Machine-learning estimates (not first-principles results).

With ML-r2SCAN meta-GGA, we obtain for La3 Ru2 Sn7 (Cmmm, #65) a mean interband ε2 from 800 to 2500 nm of 30.